Neural-network predictions (not simulated directly):

Calculations on SrSe(100) [Fm-3m]/CaP(10-10) [P-62m] with ML-r2SCAN+rVV10 yield an interface dipole of -0.4 eV.
With ML-r2SCAN+rVV10, we obtain for NiS(11-20) [R3m]/Mg2Si(110) [Fm-3m] an interface dipole of 1.8 eV.
With ML-r2SCAN+rVV10, we obtain for PrSF(001) [P4/nmm]/RbLaS2(10-14) [R-3m], coincidence cell 4 an interface dipole of 1.2 eV.
With ML-r2SCAN+rVV10, we obtain for Pna21 MgGeN2(010) on Pnma Mg2SiO4(010) an interface dipole of 0.4 eV.
With ML-r2SCAN+rVV10, we obtain for Au(110) [Fm-3m]/SrZnF4(101) [I41/a] an interface dipole of 0.0 eV.
With ML-r2SCAN+rVV10, we obtain for Ni2In3(10-10) [P-3m1]/HfZrO4(110) [P-1] [baddeleyite (110)] an interface dipole of 0.9 eV.
With ML-r2SCAN+rVV10, we obtain for ThOS(001) [P4/nmm]/Y3TaO7(110) [C2221] an interface dipole of 0.8 eV.
With ML-r2SCAN+rVV10, we obtain for AlB2(10-12) [P6/mmm]/RbLaO2(0001) [R-3m] an interface dipole of 3.4 eV.
Calculations on NiO(100) [Fm-3m]/Bi2MgO6(100) [P42/mnm] with ML-r2SCAN+rVV10 yield an interface dipole of -2.3 eV.
Calculations on CaGa4O7(100) [C2/c]/FeP2(101) [Pnnm] with ML-r2SCAN+rVV10 yield an interface dipole of 0.1 eV.
With ML-r2SCAN+rVV10, we obtain for RuP2(101) [Pnnm]/PbTiO3(100) [Pm-3m] an interface dipole of 1.0 eV.
With ML-r2SCAN+rVV10, we obtain for Cu(111) [Fm-3m]/GeAsSe(001) [Pnna] an interface dipole of 0.4 eV.
Calculations on TaN(100) [Fm-3m]/AgTcO4(112) [I41/a] with ML-r2SCAN+rVV10 yield an interface dipole of -2.6 eV.
With ML-r2SCAN+rVV10, we obtain for TaP(101) [I41md]/Na2Te(110) [Fm-3m] an interface dipole of 1.7 eV.
With ML-r2SCAN+rVV10, we obtain for CuAlTe2(001) [I-42d]/Ca2Si(001) [Pnma] an interface dipole of 2.4 eV.
With ML-r2SCAN+rVV10, we obtain for Fm-3m Co(100) on F-43m GaP(110) an interface dipole of -0.3 eV.